Approximate values from a learned model for possibly hypothetical materials (not simulated directly):

| formula | space group | system | functional | remark | result |
|---|---|---|---|---|---|
| AlN(000-1)/ZrCr2 interface | - | - | ML-r²SCAN with HSE06 band edges | this method failed a lab check | φBn 1.7 eV |
| Ba0.5Sr0.5ZrO3/SrZrO3 on SrZr0.75Ti0.25O3(001) | - | - | an ML model of a dielectric-dependent hybrid+SOC | this method failed a lab check | valence band offset (Ba0.5Sr0.5ZrO3 relative to SrZrO3) 0.1 eV |
| Ni2GaGe | Fm-3m | (110) facet | ML-r²SCAN | - | surface energy γ 0.8 J/m² |
| Ti4WSiC2N2 | Pmma | (001) facet | ML-r²SCAN | - | surface energy γ 1.3 J/m² |